{"compound": "a-B2Sr2O5–GaN interface", "method": "ML-r2SCAN with hybrid band edges", "remark": "a learned potential made the glass; this method failed a lab check", "electron barrier [eV]": 2.32}
{"compound": "BiNi2Mg", "space_group": "Amm2", "method": "ML-r2SCAN+rVV10", "bulk modulus [GPa]": 92}
{"compound": "Ga2SrSe4", "space_group": "R3m", "system": "antisite selenium on the strontium sublattice", "method": "ML-r2SCAN+rVV10 with HSE06 band edges", "remark": "further charges may be stable", "transition level above valence band (+1/0) [eV]": 0.40}
{"compound": "Rb2ZrF6", "space_group": "P-3m1", "system": "(01-11) surface, from the bulk band edges", "method": "ML-HSE06", "ionization energy [eV]": 10.39}
{"compound": "TaKS3", "space_group": "P-1", "method": "ML-HSE06", "estimated band gap [eV]": 1.60}
{"compound": "Y2Tm3BiTe3O6", "space_group": "P-1", "method": "ML-r2SCAN", "formation energy [eV per atom]": -2.96}
{"compound": "K2NaPaTe4", "space_group": "P2/m", "method": "ML-r2SCAN+rVV10", "hole mass [m_e]": 1.51}
{"compound": "Y4MgH4", "space_group": "I4/m", "system": "(100) face", "method": "ML-r2SCAN", "work function [eV]": 3.05}